Neural-network predictions for known or invented materials (not first-principles results).

Calculations on a-Si0.8Mg0.2O0.919N0.587 with an ML model of a learned potential yield a volumetric mass density of 2.7 g/cc. Calculations on a-Ge16Ga23S61 with an ML model of a learned potential yield a volumetric mass density of 3.1 g/cc. Calculations on amorphous Al75Si25 oxynitride with 22% N with an ML model of a learned potential yield a volumetric mass density of 2.9 g/cc. Calculations on amorphous Si68Ta32 oxynitride with 7% N with an ML model of a learned potential yield a volumetric mass density of 3.8 g/cc. With an ML model of a learned potential, we obtain for amorphous 41.8Al2O3–38.3SiO2–12.8SrO–7.1TiO2 (mol%) a volumetric mass density of 2.9 g/cc. With an ML model of a learned potential, we obtain for a-Ge10Al9As10Te57Se14 a volumetric mass density of 5.1 g/cc. With an ML model of a learned potential, we obtain for amorphous 84SiO2–16CaO (mol%) a volumetric mass density of 2.4 g/cc. With an ML model of a learned potential, we obtain for amorphous 38.9Y2O3–61.1SiO2 (mol%) a volumetric mass density of 4.1 g/cc. With an ML model of a learned potential, we obtain for amorphous Ge66Ta34 oxynitride with 23% N a volumetric mass density of 5.1 g/cc. Calculations on amorphous 38.6La2O3–36.8Al2O3–19.3SiO2–5.3TiO2 (mol%) with an ML model of a learned potential yield a volumetric mass density of 4.6 g/cc. With an ML model of a learned potential, we obtain for amorphous S80Ta11Ti9 oxynitride with 26% N a volumetric mass density of 3.6 g/cc. With an ML model of a learned potential, we obtain for a-As21Ga12Te67 a volumetric mass density of 5.4 g/cc.